Estimates only: a machine-learned model predicted what each named method would give, and no value below is a calculation or measurement. Some random noise has been added.

The ML-predicted r2SCAN data give the segregation energy per atom (most stable interface position minus a position inside the semiconductor) for C occupying one Si site at the Si(110) face beneath a layer of Hf2Au (relaxed from COD 1510176) (remark: an idealized interface) as -1.9 eV.
Result for a single C atom replacing O in the first coordination shell of Cu at an interstitial site in α-quartz SiO2, ML-predicted HSE06 level, binding energy (energy released when two neutral defects form a neutral pair): about 5.1 eV.
This section concerns a single N atom replacing P and a single B interstitial side by side in zinc-blende GaP, whose neutral-pair binding energy (positive when the pair is more stable than its separate neutral parts) in ML-predicted HSE06 is 3.0 eV.
Next is the nearest-neighbour configuration of the V_O defect and Al at a site normally held by Si in zircon, ZrSiO4, where ML-predicted HSE06 puts the binding energy (neutral pair relative to its separate neutral parts, positive if bound) at 4.0 eV.
The ML-predicted r2SCAN bulk-to-interface transfer energy (dopant energy at the best interface site minus that in the semiconductor) for an interface between amorphous Ta0.7La0.3O2.2 and Si(001) containing an interstitial O atom (remark: an idealized interface; a learned potential made the glass) is -0.6 eV.
For the Ir(111)/ZrO2(111) (baddeleyite structure) interface after the addition of C at a coverage of 0.62 ML (remark: not checked against measurements), the impurity-modified work of separation expected from ML-predicted r2SCAN is about 0.5 J/m².
What does ML-predicted HSE06 give for the binding energy (neutral pair relative to its separate neutral parts, positive if bound) of an interstitial Nb atom and the Se-on-O substitution on neighbouring sites in In2O3 (Ia-3)? -0.5 eV.
Turning to Au(111) on K-ended cubic perovskite-type KMgF3(001) with Si impurities at 1.3e15 cm⁻² between them (remark: this method failed a lab check: a work of adhesion's change between two substrates), the ML-predicted r2SCAN+rVV10 relaxed separation energy per unit area amounts to about 0.6 J/m².
According to ML-predicted HSE06, the binding energy (neutral pair relative to its separate neutral parts, positive if bound) for the Ru interstitial directly beside the Co_Ge substitutional defect in rutile GeO2 equals about 3.5 eV.
Estimated segregation energy (minimum dopant energy over interface sites minus its energy within the semiconductor) for the O_i defect at the interface that Ge(110) forms with MoSi2 (remark: an idealized interface) (ML-predicted r2SCAN): about -1.2 eV.
ML-predicted r2SCAN+rVV10 relaxed separation work for the W(110)/rock salt-type ZrC(110) boundary decorated with 0.56 ML of F (remark: this method has passed no lab check, and failed one on pairs that react): 0.6 J/m².
For the TiAl(101)/Ti-ended 211 MAX-type Ti2SnC(0001) boundary decorated with S at 0.40 monolayer coverage (remark: not checked against measurements), we find the ML-predicted r2SCAN work of separation (relaxed, with the impurity staying on whichever surface gives the lower energy) to be 1.88 J/m2.
The value we adopt for the ML-predicted r2SCAN segregation energy per atom (most stable interface position minus a position inside the semiconductor) of substitutional P located at the Si(111)/La boundary (remark: an idealized interface) is about -0.70 eV.
The ML-predicted HSE06 value of the binding energy (drop in energy from two distant neutral defects to one neutral pair) for a pair of adjacent defects in hafnon, HfSiO4 comprising Mo occupying one Hf site and one Bi atom in place of a host O atom is about 2.25 eV.
When Na at a site normally held by Te paired with C substituting for Mo at nearest-neighbour distance in monolayer MoTe2 (remark: all defects neutral) is treated with ML-predicted HSE06, the binding energy is 1.6 eV.
ML-predicted r2SCAN segregation energy per dopant atom for the MoN (rock salt)/Si(110) heterointerface hosting a single Cl interstitial (remark: an idealized interface): -2.55 eV.
